Estimated by a model fitted to DFT

orthorhombic Ni2Si(100)/trigonal Tm2O2S(01-11) stack by ML-r2SCAN+rVV10 (remark: this method failed a lab check: work of separation) => work of separation (WoS) 1.8 J/m²
Pa-3 MgSe2(100) on Pm-3m BaZrO3(100) by ML-r2SCAN+rVV10 => work of separation (WoS) 0.67 J/m²
P-Ti3AlC(100)/tetragonal Co2B(110) stack by ML-r2SCAN+rVV10 => work of separation (WoS) 4.51 J/m²
I4/mmm BaO2(001) on I-4 ZnGa2S4(100) by ML-r2SCAN+rVV10 => work of separation (WoS) 0.31 J/m²
orthorhombic Ir2Si(100)/bct In(101) stack by ML-r2SCAN+rVV10 => work of separation (WoS) 3.35 J/m²
trigonal ZrTe2(0001)/orthorhombic Sr2PdO3(001) stack by ML-r2SCAN+rVV10 (remark: this method failed a lab check: work of separation) => work of separation (WoS) 0.51 J/m²
Ca(111) on C-ended W2C(110) (ζ-Fe2N structure) by ML-r2SCAN+rVV10 (remark: this method has passed no lab check, and failed one on pairs that react) => interfacial cleavage energy 2.73 J/m²
Pnnm CaCl2(100) on I-42d CuAlTe2(001) by ML-r2SCAN+rVV10 => work of separation (WoS) 0.13 J/m²
cubic ScPdSb(100)/cubic ZnSe2(100) stack by ML-r2SCAN+rVV10 => work of separation (WoS) 1.35 J/m²
Pd(001) on MoSi2(110) (molybdenum disilicide structure) by ML-r2SCAN+rVV10 (remark: this method has passed no lab check, and failed one on pairs that react) => interfacial cleavage energy 4.25 J/m²
R-3m Ti5Al2C3(0001) on Fm-3m YB12(111) by ML-r2SCAN+rVV10 => work of separation (WoS) 8.25 J/m²
face-centered cubic Pt(100)/tetragonal Pr2O2Te(101) stack by ML-r2SCAN+rVV10 (remark: this method failed a lab check: work of separation) => work of separation (WoS) 1.69 J/m²
cubic HfB12(110)/orthorhombic CaTiO3(001) stack by ML-r2SCAN+rVV10 (remark: this method failed a lab check: work of separation) => work of separation (WoS) 2.5 J/m²
tetragonal TiGa3(001)/fcc Cu(100) stack by ML-r2SCAN+rVV10 => work of separation (WoS) 2.95 J/m²
rock-salt NbN(100)/cubic HoTl(110) stack by ML-r2SCAN+rVV10 => work of separation (WoS) 2.03 J/m²
body-centered cubic Nb(100)/γ-Ni(111) stack by ML-r2SCAN+rVV10 => work of separation (WoS) 4.25 J/m²
P4/mmm TaRu(101) on Fm-3m Rb2O(110) by ML-r2SCAN+rVV10 (remark: this method failed a lab check: work of separation) => work of separation (WoS) 1.62 J/m²
Pm-3m TmMg(100) on P-3m1 Hf2N2S(0001) by ML-r2SCAN+rVV10 (remark: this method failed a lab check: work of separation) => work of separation (WoS) 2.52 J/m²
Pt(111) on a B-terminated TaB2(0001) substrate by ML-r2SCAN+rVV10 (remark: this method has passed no lab check, and failed one on pairs that react) => interfacial cleavage energy 3.69 J/m²
Fd-3m ScNi2(100) on I4/mcm Mo5Ge3(100) by ML-r2SCAN+rVV10 => work of separation (WoS) 3.12 J/m²
face-centered cubic Al(100)/hexagonal PtSb(10-10) stack by ML-r2SCAN+rVV10 => work of separation (WoS) 1.53 J/m²
hexagonal BaAg5(11-21)/A15 Nb3Au(100) stack by ML-r2SCAN+rVV10 => work of separation (WoS) 2.49 J/m²
monoclinic Cu6Sn5(100)/monoclinic Nb2Se3(10-1) stack by ML-r2SCAN+rVV10 => work of separation (WoS) 0.74 J/m²
I4/mmm Y2BiO2(101) on Im-3m Fe(110) by ML-r2SCAN+rVV10 => work of separation (WoS) 1.72 J/m²